Note: every value here is a machine-learned estimate of the named method's result; none was calculated or measured. Some random noise has been added.

With exchange and correlation described by ML-estimated HSE06, the association energy (energy released on pairing, with all species neutral) for Ge (Fd-3m) with substitutional Hf sitting right next to a single B atom replacing Ge is 0.8 eV.
ML-estimated HSE06 neutral binding energy (referenced to the two isolated neutral defects, positive if pairing is favoured) for a single As atom replacing Si in the first coordination shell of an interstitial C atom in SiGe (F-43m): about 0.7 eV.
This section concerns the As2P2V complex in Ge (Fd-3m) (remark: all defects neutral), whose cumulative binding energy in ML-estimated HSE06 is about 6.05 eV.
For Cu substituting for Ge and Li on the Si sublattice side by side in SiGe (F-43m), the pair binding energy (energy of the isolated neutral defects minus that of the neutral pair) expected from ML-estimated HSE06 is about 1.3 eV.
